Machine-learning estimates, not calculations

When C2/m Ni3Sn4(001) on Pm-3m Ba3SnO(100) is calculated with ML-r²SCAN+rVV10, the work of separation is 1.6 J/m2.
We ran ML-r²SCAN+rVV10 on a film of trigonal TiTe$_{2}$(0001) on marcasite-type CuSe$_{2}$(001) and found that its work of separation is 0.3 J/m2.
When P4/mmm NbIr(110) on R-3m MgB9N(0001) is calculated with ML-r²SCAN+rVV10 (remark: this method failed a lab check: work of separation), the work of separation is 4.3 J/m2.
When a film of trigonal BaMg$_{2}$Bi$_{2}$(0001) on orthorhombic CaCl$_{2}$(100) is calculated with ML-r²SCAN+rVV10, the work of separation is 0.4 J/m2.
When a film of cubic SnF$_{3}$(100) on cubic PbS(100) is calculated with ML-r²SCAN+rVV10, the work of separation is 0.2 J/m2.
We ran ML-r²SCAN+rVV10 on a film of cubic GaAs(111)B on orthorhombic Cs$_{2}$Se$_{3}$(110) and found that its work of separation is 0.7 J/m2.
We ran ML-r²SCAN+rVV10 on a film of bcc Li(110) on orthorhombic Ba$_{2}$ZnAs$_{2}$(110) (remark: this method failed a lab check: work of separation) and found that its work of separation is 0.8 J/m2.
We ran ML-r²SCAN+rVV10 on a film of cubic Mg$_{2}$Ge(110) on chalcopyrite AgGaTe$_{2}$(110) and found that its work of separation is 1.4 J/m2.
When a film of cubic Laves phase YNi$_{2}$(111) on delafossite PtCoO$_{2}$(0001) is calculated with ML-r²SCAN+rVV10, the work of separation is 5.5 J/m2.
We ran ML-r²SCAN+rVV10 on a film of orthorhombic FeB(001) on TiSi$_{2}$(010) [Cmcm] and found that its work of separation is 3.6 J/m2.
When Zn(0001) in contact with WSi$_{2}$(101) (molybdenum disilicide type) is calculated with ML-r²SCAN+rVV10 (remark: this method has passed no lab check, and failed one on pairs that react), the work of separation is 1.9 J/m2.
When a film of L21 Co$_{2}$FeAl(110) on orthorhombic Sb$_{2}$Se$_{3}$(101) is calculated with ML-r²SCAN+rVV10 (remark: this method failed a lab check: work of separation), the work of separation is 2 J/m2.